Surrogate-model predictions

{"formula": "monoclinic HfO2", "sg": "P21/c", "case": "Sr-on-Hf substitution and one Be atom in an interstitial position side by side", "xc": "ML-predicted HSE06", "remark": "shallow levels aren't counted", "0/-2 ionization level above the VBM [eV]": 4.82}
{"formula": "4H-SiC", "case": "Be on Si's site next to interstitial Mn", "xc": "ML-HSE06", "charge-conserving binding energy for Be_Si(0) + Mn_i(+2) → Be_Si–Mn_i(+2) [eV]": 3.13}